crystal & space group & case & method & remark & result \\
\hline
amorphous Sn₀.₄Al₀.₂₇B₀.₁₉In₀.₁₄O₁.₇ & - & - & ML-r²SCAN & a learned potential made the glass & static relative permittivity 11.5 \\
Ga₄Be₂Ge₂S₁₁ & P2/m & P(S) center, at the defect's most favorable μ limit & ML-r²SCAN with HSE06 band edges & further charges may be stable & defect formation energy at mid-gap 0.97 eV \\
amorphous Ta55Zr45 oxide & - & - & ML-r²SCAN+rVV10 & a learned potential made the glass & modulus of elasticity in tension 111 GPa \\
BaAu2O2 & I41/amd & Dy on Au's site & ML-DD-RSH-CAM & further charges may be stable; 4f levels left out & charge-state transition level (+/0) referenced to the VBM 2.58 eV \\
amorphous As22Hf18Si7S53 & - & - & ML-r²SCAN & a learned potential made the glass & static relative permittivity 11.4 \\
Al₀.₆₈₇₅Ga₀.₃₁₂₅As₀.₁₈₇₅Sb₀.₈₁₂₅/AlP₀.₁₈₇₅As₀.₈₁₂₅ heterostructure, strained to ZnS₀.₂₅Te₀.₇₅ (001) & - & - & ML-HSE06 with spin–orbit coupling & this method failed a lab check & conduction band lineup (AlAs₀.₈₁₂₅P₀.₁₈₇₅ measured from Al₀.₆₈₇₅Ga₀.₃₁₂₅As₀.₁₈₇₅Sb₀.₈₁₂₅) -0.48 eV \\
1T′-PdS₂ (bilayer) & - & - & ML-r²SCAN+rVV10 & this method failed a lab check & work of separation W_sep 0.400 J/m^2 \\
Sn₂TiO₆ & P4₂/mnm & (101) face, from the bulk band edges & ML-HSE & - & ionization energy 8.38 eV \\
Cr₄GaNiS₈ & R3 & at 300 kelvin & ML-r²SCAN & - & k_L (no isotope scattering) 9.9 W m⁻¹ K⁻¹ \\
double-layer Ti₂S₆I & - & - & ML-r²SCAN+rVV10 & this method failed a lab check & work of separation W_sep 0.295 J/m^2 \\
Rb2WI2Br4 & I4/mmm & - & ML-r²SCAN+U & - & hole effective mass m_p* 2.09 m_e \\
Sn₂Au₈Al & Immm & - & ML-r²SCAN & - & heat of formation -0.08 eV atom⁻¹ \\